Estimated by a model fitted to DFT

formula, functional, ideal work of separation (W_sep) [J/m2]
cubic ScPtSb (110)/cubic RbCaF3 (110) stack, ML-estimated r2SCAN+rVV10, 1.31